Estimates, from a fitted model

Columns: ML-estimated elastic constant C12 [GPa]; ML-estimated atomic volume Ω [Å³]; ML-estimated bulk modulus [gigapascals]; ML-estimated thermal conductivity [W m⁻¹ K⁻¹]
Sr(HO)2, 29.1, 11.96, 31.8, 8.1
Sm2Au5Cl21, 12.3, 28.0, 14.0, 0.83
Ce0.93Dy0.07O1.95 (cerium dysprosium oxide), 110, 13.33, 203, 8.8
YbB2H2C, 40.1, 9.63, 78, 8.6
intermetallic GaCu3, 117, 12.45, 129, 126
Tm2Zr2O7 (thulium zirconium oxide), 103, 12.87, 169, 1.88
Ar0.6S0.4 (Fm-3m, no. 225), 4.66, 29.2, 8.4, 2.67
Cr2Mn3O12, 30.9, 12.96, 44.1, 4.56
Zn2S (zinc sulfide), 43.5, 18.90, 57, 2.91
intermetallic Ce0.58Ca0.42, 14.9, 40.2, 19.2, 4.93
Cs3Mn2FeF9, 37.7, 16.79, 55, 1.31
Sm2Y9NiGe2 (samarium yttrium nickel germanide), 35.0, 28.3, 51, 0.96
intermetallic K0.95Na0.05, 3.26, 72.4, 3.53, 70
intermetallic Ni0.95Cr0.05, 153, 10.96, 196, 62
Sr3Re2Cl6O25, 18.3, 14.75, 30.0, 1.24
TaHO3, 61, 9.78, 152, 5.2
Ca2PtS2O10, 35.2, 13.09, 54, 2.25
Mn0.01Fe0.99CO3, 115, 9.78, 118, 4.34
YbAl2.5Ga0.5 (Pm-3m), 22.7, 19.24, 78, 32.9
SrMnO2 (strontium manganese oxide), 67, 14.10, 104, 3.49
intermetallic Nb0.95Hf0.05, 129, 18.27, 171, 30.8
Hg(SbO3)2, 138, 12.80, 135, 8.4
SbF2, 20.6, 17.26, 26.8, 1.80
intermetallic HoPt, 97, 21.2, 119, 30.7
intermetallic V0.8Cr0.2, 127, 13.35, 168, 32.8
Ta3N (tantalum nitride), 167, 14.39, 264, 18.3
TlCaCl3, 14.3, 28.5, 23.2, 0.69
Ti0.65Mn0.35, 69, 15.10, 132, 19.4
Er3GaSb4 (erbium gallium antimonide), 32.1, 26.6, 69, 11.7
As4Ru3O12, 62, 12.87, 64, 5.7
CaIF, 17.7, 25.0, 24.4, 2.33
CeEuW2SeS8, 28.6, 23.0, 52, 1.33